Machine-learning estimates, not calculations

surrogate HSE06 gives a C atom occupying an O lattice site complexed with a Sr atom occupying a La lattice site in hexagonal La₂O₃ (P3̄m1) a binding energy for (C_O–Sr_La)⁻ from C_O⁰ + Sr_La⁻ (positive if bound) of 0.14 eV. ML-HSE06 gives a La atom occupying a Hf lattice site complexed with a P atom occupying a Hf lattice site in monoclinic HfO₂ (P2₁/c) a binding energy for neutral defects (positive if bound) of 4.4 eV. estimated HSE06 gives a Be atom occupying an In lattice site complexed with a La atom occupying a Zn lattice site in InGaZnO₄ (P2/m) (compositionally ordered alloy) a binding energy for (Be_In–La_Zn)⁰ from Be_In⁻ + La_Zn⁺ (positive if bound) of 0.82 eV. surrogate HSE06 gives a Ga atom occupying an Y lattice site complexed with a Ga atom occupying an Y lattice site in cubic Y₂O₃ (Ia3̄) a binding energy for (Ga_Y–Ga_Y)⁰ from Ga_Y⁰ + Ga_Y⁰ (positive if bound) of 0.34 eV. ML-HSE06 predicts that a Cu atom occupying a Cd lattice site complexed with an interstitial Mn atom in sphalerite-type CdTe (remark: shallow levels aren't counted) has a (+/0) level relative to the valence band maximum of 0.71 eV. ML-predicted HSE06 gives Al interstitial migration in ZnTe (F4̄3m) (zinc-blende, charge state +3) a migration barrier of 1.17 eV. ML-predicted HSE06 gives a Pd atom occupying a Si lattice site complexed with an interstitial Mn atom in 4H-SiC a binding energy for Fermi level at the valence band maximum (positive if bound) of 1.09 eV. ML-predicted HSE06 predicts that a Sc atom occupying a Mg lattice site complexed with a Te atom occupying an O lattice site in MgO (Fm3̄m) has a binding energy for Fermi level at the conduction band minimum (positive if bound) of 0.62 eV. ML-predicted HSE06 predicts that a La atom occupying a Ga lattice site complexed with a Ga vacancy defect in wurtzite GaN (remark: shallow levels aren't counted) has a (0/−) level relative to the valence band maximum of 1.61 eV. ML-predicted HSE06 predicts that a Zn atom occupying a Sn lattice site complexed with an interstitial Cl atom in rutile SnO₂ (remark: shallow levels aren't counted) has a (0/−) level relative to the valence band maximum of 1.39 eV. ML-predicted HSE06 gives Zn on Zr's site next to a vacancy of O in HfZrO4 (Pc) (an ordered alloy) a binding energy for Fermi level at the conduction band minimum (positive if bound) of 0.55 eV. ML-predicted HSE06 gives a F atom occupying a S lattice site complexed with an interstitial Cl atom in 2H-MoS₂ (P6₃/mmc) a binding energy for (F_S–Clᵢ)⁻ from F_S⁰ + Clᵢ⁻ (positive if bound) of 1.22 eV. ML-estimated HSE06 gives a vacancy of Zr next to interstitial Cu in ZrSiO4 (I41/amd) a binding energy for neutral defects (positive if bound) of 8.9 eV. ML-predicted HSE06 predicts that substitutional C complexed with substitutional Mg in diamond cubic Si has a binding energy for Fermi level in the middle of the gap (positive if bound) of 1.03 eV. ML-HSE06 gives a N vacancy defect complexed with an interstitial Na atom in 2H-AlN (remark: shallow levels aren't counted) a (0/−) level relative to the valence band maximum of 4.67 eV. ML-predicted HSE06 gives a B atom occupying an Al lattice site complexed with an interstitial Li atom in alpha-Al₂O₃ (R3̄c) (remark: shallow levels aren't counted) a (+/−) level's depth below the conduction band minimum of 1.67 eV. ML-HSE06 gives a N vacancy defect complexed with an interstitial Fe atom in cubic BN a binding energy for Fermi level at the conduction band minimum (positive if bound) of 3.89 eV. surrogate HSE06 predicts that a Li atom occupying a Sc lattice site complexed with a N atom occupying an O lattice site in cubic Sc₂O₃ (remark: shallow levels aren't counted) has a (0/−) level's depth below the conduction band minimum of 3.01 eV. ML-HSE06 gives Ca on Si's site next to La on Si's site in Si2N2O (Cmc21) (remark: shallow levels aren't counted) a (−/2−) level relative to the valence band maximum of 2.6 eV. ML-predicted HSE06 gives Mg on Ga's site next to Y on Ga's site in beta-Ga2O3 (C2/m) a binding energy for Fermi level at the host's own trapped hole's level (positive if bound) of 0.24 eV. ML-estimated HSE06 gives Ca interstitial migration in LaAlO₃ (R3̄c) (rhombohedral, charge state +2) a migration barrier of 1.3 eV. ML-estimated HSE06 predicts that Mo migration by the interstitial mechanism in ZnO (P63mc) (wurtzite, charge 0) has a migration barrier of 1.38 eV. ML-predicted HSE06 predicts that Ga interstitial migration in WSe₂ (P6₃/mmc) (bulk 2H, charge state +3) has a migration barrier of 1.15 eV. ML-estimated HSE06 predicts that an As atom occupying a Sr lattice site complexed with a Br atom occupying an O lattice site in tetragonal SrTiO₃ (remark: shallow levels aren't counted) has a (0/2−) level relative to the valence band maximum of 3.31 eV.